## Na3MnAs3 (C2/m)
ML-r²SCAN results
estimated E_gap: 0.00 eV

## Si covered by a-Dy0.8Si0.2O1.6
ML-r²SCAN with hybrid band edges results
remark: a learned potential made the glass; this method failed a lab check; 4f levels left out
conduction band lineup (Dy0.8Si0.2O1.6 measured from Si): 1.90 eV

## Mg3Al13 (P4/mmm)
ML-r²SCAN results
modulus of rigidity (G): 34.7 GPa

## AcPO3 (P2_1/m)
ML-HSE results
estimated E_gap: 4.80 eV

## CoSi2 (110) contact to 1L-ZrNCl
ML-r²SCAN+rVV10 with HSE06 band edges results
remark: this method failed a lab check
n-type barrier height: 0.34 eV

## amorphous chromium-gallium-antimony-tellurium (14 at.% Cr, 13 at.% Ga, 34 at.% Sb and 39 at.% Te)
ML-r²SCAN+D3 results
remark: a learned potential made the glass
formation energy per atom: -0.19 eV per atom

## Sr6B2AsPN4 (P2_12_12_1), neutral missing nitrogen atom, N-rich
ML-r²SCAN+rVV10 results
defect formation enthalpy ΔHf: 4.08 eV

## HfN (100) contact to Li2CN2 (101)
ML-r²SCAN+rVV10 with HSE06 band edges results
remark: this method failed a lab check
n-type barrier height: 0.94 eV

## U3Mn3Co3Ge13(101) (P2/m)
ML-r²SCAN results
E_vac − EF: 4.28 eV

## BaLa2TiO6 (P1)
ML-r²SCAN results
effective mass of a hole (m*h): 4.5 m_e

## amorphous Sb32Si32S36
ML-r²SCAN results
remark: a learned potential made the glass
dielectric constant κ (static): 13.5

## Mn3SnO8 (Pm)
ML-r²SCAN+U results
bulk modulus B0: 138 GPa